Learned estimates of DFT results for materials that may not exist.

ML-r2SCAN run on Pt in W at 550 K finished: Gibbs free energy of grain boundary segregation = -1.75 eV
ML-r2SCAN run on Cr in Ni at 450 K finished: Gibbs free energy of grain boundary segregation = -0.19 eV
ML-r2SCAN run on Se in Ru at 500 K finished: Gibbs free energy of grain boundary segregation = -1.25 eV
ML-r2SCAN run on mercury in aluminum at 700 K finished: Gibbs free energy of grain boundary segregation = -0.42 eV
ML-r2SCAN run on titanium in copper at 400 K finished: Gibbs free energy of grain boundary segregation = -0.48 eV
ML-r2SCAN run on oxygen in molybdenum at 750 K finished: Gibbs free energy of grain boundary segregation = -2.65 eV
ML-r2SCAN run on rhodium in palladium at 700 K finished: Gibbs free energy of grain boundary segregation = -0.11 eV
ML-r2SCAN run on magnesium in silver at 800 K finished: Gibbs free energy of grain boundary segregation = -0.13 eV
ML-r2SCAN run on molybdenum in aluminum at 650 K finished: Gibbs free energy of grain boundary segregation = -0.34 eV
ML-r2SCAN run on bismuth in cobalt at 550 K finished: Gibbs free energy of grain boundary segregation = -1.07 eV
ML-r2SCAN run on C in hcp Co at 700 K finished: Gibbs free energy of grain boundary segregation = -0.55 eV
ML-r2SCAN run on potassium in rhodium at 400 K finished: Gibbs free energy of grain boundary segregation = -1.76 eV
ML-r2SCAN run on lanthanum in rhodium at 800 K finished: Gibbs free energy of grain boundary segregation = -1.79 eV
ML-r2SCAN run on gallium in aluminum at 600 K finished: Gibbs free energy of grain boundary segregation = -0.23 eV
ML-r2SCAN run on technetium in aluminum at 900 K finished: Gibbs free energy of grain boundary segregation = -0.27 eV
ML-r2SCAN run on cadmium in tungsten at 450 K finished: Gibbs free energy of grain boundary segregation = -1.47 eV